Machine-learning estimates, not calculations

Formula & Space group & Case & Method & Remark & Result \\
\hline
bixbyite In2O3 & - & C at a site normally held by In and one S atom in place of a host O atom side by side & ML-predicted HSE06 & shallow levels aren't counted & E_C − ε(+5/+3) 1.71 eV \\
zinc-blende InP & - & nearest-neighbor pair of Li substituting for In and Ca on the In site & ML-HSE06 & shallow levels aren't counted & transition level below conduction band (-1/-2) 0.83 eV \\
SiGe, ordered as zinc blende (the real alloy is random) & - & Au_Si-Ge_i complex & ML-estimated HSE06 & shallow levels aren't counted & ε(+1/0) measured down from the conduction band edge 0.73 eV \\
4H-carborundum & - & chlorine atom occupying a carbon lattice site neighboring vanadium at an interstitial site & surrogate HSE06 & shallow levels aren't counted & (0/1-) thermodynamic transition level below the conduction band edge 0.18 eV \\
zinc-blende GaSb & - & Mg on Ga's site next to W on Ga's site & ML-estimated HSE06 & shallow levels aren't counted & CBM-referenced depth of ε(0/-1) 0.05 eV \\
monoclinic HfO2 & - & first-neighbour pair formed by the Cr interstitial and a single Hf vacancy & ML-predicted HSE06 & shallow levels aren't counted & charge transition level (-3/-4) below the conduction band minimum 0.47 eV \\
wurtzite GaN & - & complex of an extra H atom between lattice sites and the Na_i defect at nearest-neighbour separation & estimated HSE06 & shallow levels aren't counted & +2/0 level below the conduction band minimum 0.94 eV \\
2H-MoS2 & - & Be substituting for Mo with Al substituting for Mo as its nearest neighbour & ML-HSE06 & shallow levels aren't counted & -2/-3 transition level relative to the CBM (downward) 0.34 eV \\
HfZrO4 & Pc & 1NN complex of a single Sr atom replacing Hf with Li at a site normally held by Hf, an ordered alloy & ML-predicted HSE06 & shallow levels aren't counted & 0/-1 thermodynamic level below the CBM 4.47 eV \\
α-quartz SiO2 & - & Ag_Si-Al_Si complex & estimated HSE06 & shallow levels aren't counted & -1/-2 thermodynamic level below the CBM 5.05 eV \\
wurtzite AlN & - & As_N-W_Al complex & ML-HSE06 & shallow levels aren't counted & -1/-2 level below the conduction band minimum 0.28 eV \\
silicon & - & nearest-neighbor pair of In on the Si site and a F atom occupying a Si site & estimated HSE06 & shallow levels aren't counted & transition level below conduction band (+2/+1) 0.7 eV \\
A-type La2O3 & - & complex of a Cu atom occupying a La site and Sb at a La site & surrogate HSE06 & shallow levels aren't counted & transition level below conduction band (+1/0) 3.64 eV \\
cubic BAs & F-43m & Fe atom occupying a B site beside an Al atom occupying a B site & estimated HSE06 & shallow levels aren't counted & charge transition level (+1/-1) below the conduction band minimum 1.11 eV \\
rutile TiO2 & - & nearest-neighbor pair of substitutional Si on the Ti sublattice and Ca at a Ti site & ML-predicted HSE06 & shallow levels aren't counted & CBM-referenced depth of ε(0/-2) 2.7 eV \\
α-SnO & - & complex of a C_O substitution and a vacant O site & ML-predicted HSE06 & shallow levels aren't counted & transition level below conduction band (+4/0) 0.34 eV \\
crystalline InGaZnO4, with Ga and Zn ordered in rows & - & Y at a site normally held by In in the first coordination shell of the O vacancy & ML-estimated HSE06 & shallow levels aren't counted & distance of the +2/0 level below the conduction band 0.39 eV \\
β-Si3N4 & - & complex of arsenic on the silicon site and sodium in place of one silicon atom & ML-predicted HSE06 & shallow levels aren't counted & E_C − ε(-2/-4) 0.8 eV \\
germanium & - & Te on Ge's site next to interstitial Ni & surrogate HSE06 & shallow levels aren't counted & transition level below conduction band (+2/+1) 0.07 eV \\
sinoite (Si2N2O) & - & substitutional Cl on the O site neighboring an interstitial vanadium atom & surrogate HSE06 & shallow levels aren't counted & transition level below conduction band (+4/+3) 6.5 eV \\
ZrSiO4 & I41/amd & Nb on Si's site next to Nb on Si's site & ML-estimated HSE06 & shallow levels aren't counted & E_C − ε(0/-1) 1.14 eV \\
wurtzite ZnO & - & P_Zn-Zn_O complex & ML-predicted HSE06 & shallow levels aren't counted & energy of the +3/+1 transition below the conduction band bottom 1.01 eV \\
α-Al2O3 & - & W substituting for Al directly beside the Cu-on-Al substitution & ML-HSE06 & shallow levels aren't counted & +1/0 thermodynamic level below the CBM 4.58 eV \\
cubic BN & - & O on N's site next to Y on B's site & surrogate HSE06 & shallow levels aren't counted & distance of the +1/0 level below the conduction band 0.98 eV \\
zinc-blende ZnSe & F-43m & B_Zn-In_Zn complex & ML-HSE06 & shallow levels aren't counted & transition level below conduction band (+2/0) 0.38 eV \\
hafnon, HfSiO4 & - & complex of chlorine on the oxygen site and zinc replacing a hafnium atom & ML-estimated HSE06 & shallow levels aren't counted & transition level below conduction band (0/-1) 6.1 eV \\
rock-salt MgO & - & As on O's site next to interstitial H & estimated HSE06 & shallow levels aren't counted & energy of the 0/-2 transition below the conduction band bottom 0.73 eV \\
bixbyite Sc2O3 & - & Re occupying one Sc site adjacent to the Zn_Sc substitutional defect & ML-predicted HSE06 & shallow levels aren't counted & transition level below conduction band (-2/-3) 0.24 eV \\
rhombohedral LaAlO3 & R-3c & substitutional carbon on the aluminum sublattice paired with a sodium atom at an interstitial site & ML-HSE06 & shallow levels aren't counted & transition level below conduction band (-1/-2) 0.15 eV \\